C10H11F4N3O6 (C2) / ML-r2SCAN+rVV10 / bulk modulus 17.2 GPa
Rb4Mg3O5 (C2/c) / ML-r²SCAN / effective hole mass 8.9 m_e
Y2Zn2O5 (P21/c) / ML-r²SCAN / bulk modulus 134 GPa
interface of NaSbO3 with SrZr0.5Sn0.5O3, (001) orientation, at the in-plane lattice constant of SrHf0.25Ti0.75O3 / an ML model of a dielectric-dependent hybrid + spin-orbit coupling (remark: this method failed a lab check) / conduction band offset Ec(second layer) − Ec(first layer) 3.92 eV
ZrO2–Nb2O5–TeO2–GeO2 glass (69 mol% ZrO2, 19 mol% Nb2O5, 6 mol% TeO2, 6 mol% GeO2) / ML-r2SCAN with HSE06's shift (remark: a learned potential made the glass; this method failed a lab check) / predicted E_Tauc 4.29 eV
SrAsS (Pnma), (211) surface / ML-r²SCAN / E_vac − E_VBM 3.94 eV
CaYAgTe2Se (Cmcm) / ML-r2SCAN+rVV10 (remark: without LO-TO splitting) / highest optical phonon frequency at Γ 186 cm^-1
Rb4Ho6TeS2O10 (Pnma) / ML-r2SCAN+rVV10 / effective hole mass 1.97 m_e
Sn (I41/amd), single beryllium impurity atom / ML-r²SCAN / heat of solution with respect to the pure elemental solute 0.92 eV
amorphous Zr63Mo26La11 oxide / ML-r²SCAN (remark: a learned potential made the glass) / total dielectric constant (electronic + ionic) 21.0
amorphous Hf36Al34Y30 oxide / ML-r2SCAN with HSE06's shift (remark: a learned potential made the glass; this method failed a lab check) / predicted E_Tauc 5.69 eV
Ba4Al3Cd8GaO24 (P1) / ML-r²SCAN / formation energy per atom -1.82 eV per atom
orthorhombic SrZnO2(001)/tetragonal CuInS2(103) heterojunction / ML-r2SCAN+rVV10 with HSE06 band edges / valence band offset Ev(film) − Ev(substrate) -1.82 eV
SnO2–ZnO–In2O3–Ta2O5 glass (35.9 mol% SnO2, 35.9 mol% ZnO, 14.7 mol% In2O3, 13.5 mol% Ta2O5) / ML-r²SCAN (remark: a learned potential made the glass) / total dielectric constant (electronic + ionic) 16.4
AuAgBr4 bilayer / ML-r2SCAN+rVV10 (remark: this method failed a lab check) / ideal work of separation 0.246 J/m²
Bi6SeO12 (R-3), F on O's site / ML-r2SCAN+rVV10 with HSE06 band edges (remark: further charges may be stable) / (+/0) level relative to the valence band maximum 2.02 eV
Y3Mg2Zn3In4Ag12 (P4mm) / ML-r²SCAN / predicted bandgap energy 0.00 eV
SnO2–SiO2–In2O3 glass (41.4 mol% SnO2, 40.2 mol% SiO2, 18.3 mol% In2O3) / ML-r2SCAN+rVV10 (remark: a learned potential made the glass) / ρ 5.21 g/cc
La55Ge13Se32 glass (at.%) / ML-r2SCAN with HSE06's shift (remark: a learned potential made the glass; this method failed a lab check) / predicted E_Tauc 2.18 eV
Sr8Zn2SeS9 (P3m1), temperature: 300 / ML-r²SCAN / r2SCAN-BTE orientationally averaged lattice thermal conductivity at 300 K in the isotopically pure limit 3.2 W/m·K
amorphous Mo67Nb23Ti10 / ML-r²SCAN (remark: a learned potential made the glass; the modulus is about 15% above a fully relaxed glass's) / modulus of elasticity in tension 138 GPa
amorphous Hf₀.₆Ta₀.₂₄Si₀.₁₆O₁.₉₃₅N₀.₁₂₃ / ML-r²SCAN (remark: a learned potential made the glass) / total dielectric constant (electronic + ionic) 16.2
Cs5Ga2TeS6 (C2/m) / ML-HSE / predicted bandgap energy 1.81 eV
In0.3125Ga0.6875As0.8125Sb0.1875/Cd0.125Mg0.875S0.3125Se0.6875 on InP(001) / ML-HSE06 + spin-orbit coupling (remark: this method failed a lab check) / conduction band offset Ec(second layer) − Ec(first layer) 0.77 eV
Sr2In2Sn(010) slab (C2/m) / ML-r²SCAN / work function Φ 3.43 eV
ErCrO4Cl (C2/m), erbium on the chromium site (Er_Cr) / ML-r2SCAN with HSE06 band edges (remark: further charges may be stable; 4f levels left out) / (+/0) level relative to the valence band maximum 0.57 eV
K2Pb2Si2O7 (P-3m1) / ML-r²SCAN / G-modulus 28.6 GPa
Nb(110)/fluorite-type CdF2(110) stack / ML-r2SCAN+rVV10 with HSE06 band edges / n-type SBH -0.04 eV
beta-Mg2V2O7, hydrogen interstitial defect (H_i), in the growth that favours it most / ML-r2SCAN with HSE06 band edges (remark: further charges may be stable) / defect formation energy with EF halfway between the VBM and CBM -0.21 eV
Sr2CBi2(0001) slab (R-3m) / ML-r2SCAN+rVV10 / work function Φ 3.81 eV
Al2GeO5 (C2/c), silver interstitial defect (Ag_i) / an ML model of the study of a defect (r2SCAN, against HSE06's band edges, with one trapped carrier's self-interaction removed) (remark: further charges may be stable) / defect formation energy for a midgap Fermi level, minimized over the allowed atomic chemical potentials 7.02 eV
Ti0.52Mg0.4Al0.08O1.38N0.12 glass / ML-r²SCAN (remark: a learned potential made the glass) / predicted gap with tail states 2.70 eV